These calculated values have been blurred a little, so none is exact.

The approximate HSE value of the metastable (-1/0) level relative to the valence band maximum for Hf on In's site next to a vacancy of Zn in InGaZnO4 (P2/m, an ordered alloy) is about 0.8 eV.
Approximate r²SCAN puts the highest solute-jump saddle-point energy E_sp for Zn migration by the vacancy mechanism in AlN (P63mc, wurtzite, on Al's site, paired with a vacancy of Al, charge -4) (remark: The guest and the vacancy have formal charges of one sign, so they may repel, and be kept together only by the definition) at 0.71 eV.
For the pair binding energy for neutral pair from neutral constituents (positive means attraction) for Be on Si's site next to interstitial F in 4H-SiC (P63mc) (remark: Be_Si–F_i can rearrange into a lower defect), the approximate HSE value is 3.93 eV.
Method: approximate r²SCAN; property: 3D migration energy barrier E_m; structure: vanadium migration by the interstitial mechanism in In2O3 (Ia-3, bixbyite, charge +3, unpaired electrons: 2); value: about 2.00 eV.
Note that the approximate PBE0 (-3/-1) level relative to the valence band maximum for an O atom occupying a N lattice site in β-silicon nitride (remark: the host may rearrange around O_N(-1); the host may rearrange around O_N(-3); some electrons of O_N(-3) may be the host's own) is 5.60 eV.
In approximate HSE, the pair binding energy for neutral pair from neutral constituents (positive means attraction) associated with a Se atom occupying an As lattice site next to a N atom occupying an As lattice site in cubic gallium arsenide is about 0.4 eV.
We report the approximate r²SCAN pair binding energy for F_O^{•} + V_O^{••} ⇌ (F_O–V_O)^{•••} (positive means attraction) for the O vacancy next to a F atom occupying an O lattice site in hafnon (hafnium silicate) as about -0.06 eV.
Estimated highest solute-jump saddle-point energy E_sp for diffusion of O-site N via O vacancies in tetragonal tin monoxide (P4/nmm, q = -1) (remark: In r2SCAN, at the highest saddle, a mostly filled level lies 0.15 eV above the host's conduction edge, so with that method's gap the defect may not hold this charge there) (approximate HSE): about 2.6 eV.
With the approximate HSE06 + SOC functional, the valence-band edge of Al0.5625Ga0.4375As0.875Sb0.125 above that of In0.625Ga0.375P for an Al0.5625Ga0.4375As0.875Sb0.125/Ga0.375In0.625P heterostructure grown on In0.1875Al0.8125As(001) works out to about 0.5 eV.
[approximate r²SCAN+rVV10] The work of separation (WoS) for monoclinic zirconium tritelluride (10-1) grown on tetragonal copper aluminum diselenide (110) (remark: this method failed a lab check: work of separation) is about 0.34 J m⁻².
